These calculated values have been blurred a little, so none is exact.

Note that the approximate HSE06 migration energy in the (0 0 1) plane for Pt migration by the interstitial mechanism in MoS2 (P63/mmc, bulk 2H, charge 0) (remark: r2SCAN's barrier changed by -0.10 eV from the smaller supercell to the larger, so it may not be converged in the cell's size) is about 1.1 eV.
Modelling diffusion of interstitial bromine in MgO (magnesium oxide) (1- charge state) with approximate r²SCAN, one finds that the migration barrier in all three dimensions is 1.58 eV.
As for diffusion of interstitial lanthanum in ZnSe (zinc selenide) (3+ charge state), the migration barrier in all three dimensions with approximate r²SCAN comes out at about 0.3 eV.
The migration barrier in all three dimensions for diffusion of interstitial potassium in ZnSe (zinc selenide) (1+ charge state), according to approximate r²SCAN, is about 0.06 eV.
